Machine-learning estimates for real and hypothetical materials (not simulated directly):

Q: What does ML-r2SCAN with HSE06 band edges give for the Cr3Ga/Si (111) interface, with Be segregation (remark: this method failed a lab check)?
A: The n-SBH is 0.47 eV.